Neural-network predictions for materials that may not exist (not first-principles results)

When BaPdAgSi2 (I-4m2) is calculated with ML-r²SCAN, the spectral width of the hyperbolic regime is 0.00 eV.

We ran ML-r²SCAN on Na3Be4Ag4Sb2P3 (P1) (calculated at 300 K) and found that its lattice thermal conductivity κL is 1.2 W/m-K.

We ran ML-r²SCAN on AgAlGeSe4 (I-4) and found that its longitudinal d_max is 3 pC/N.

When Pm-3m ScPt3(100) on Fd-3m Mg2GeO4(110) is calculated with ML-r²SCAN+rVV10, the shortest interatomic distance across the interface is 2.0 Å.